Surrogate-model predictions

crystal; functional; remark; work of separation [J/m2]
Ag(001)/KTaO3(110); ML-r2SCAN+rVV10; this method failed a lab check: a work of adhesion's change between two substrates; 0.7
tetragonal OsAl2(101)/tetragonal FeGa3(101); ML-r2SCAN+rVV10; -; 3.6
hexagonal MoN(10-10)/rhombohedral Ni3S2(10-11); ML-r2SCAN+rVV10; -; 2
monoclinic Ca3WO6(001)/cubic Na3OCl(100); ML-r2SCAN+rVV10; -; 1.2
Ca(001)/MoB(112); ML-r2SCAN+rVV10; this method has passed no lab check, and failed one on pairs that react; 2.4
tetragonal TmOI(001)/tetragonal AlGaAs2(100) [zincblende (110)]; ML-r2SCAN+rVV10; -; 0.3
hexagonal NbSi2(10-10)/cubic ZrMo2(110); ML-r2SCAN+rVV10; -; 5
rhombohedral KDyS2(10-14)/rhombohedral KPrS2(10-14); ML-r2SCAN+rVV10; -; 1.2
cubic Si(110)/rhombohedral NaN3(11-20); ML-r2SCAN+rVV10; -; 0.9
cubic Pd(110)/cubic NdZn(110); ML-r2SCAN+rVV10; -; 3.9
CoAl(110) on CaZrO3(001) (orthorhombic perovskite structure); ML-r2SCAN+rVV10; this method failed a lab check: a work of adhesion's change between two substrates; 1.4
TiO2(100) (P4_2/mnm)/tetragonal FeGa3(101); ML-r2SCAN+rVV10; -; 1.2
tetragonal MoO2(101)/hexagonal Hf2S(0001); ML-r2SCAN+rVV10; -; 4.3
cubic Li(100)/monoclinic Ta2Te3(20-1); ML-r2SCAN+rVV10; -; 1.4
tetragonal Pt2Si(112)/cubic SiGe(110); ML-r2SCAN+rVV10; this method failed a lab check: work of separation; 2.9
tetragonal Dy2O2Te(102)/orthorhombic Ag2BaSnSe4(001); ML-r2SCAN+rVV10; -; 0.5